In6CoN2O6 (P21212) / ML-DFT (r2SCAN) / cohesive energy (E_coh): 4.15 eV per atom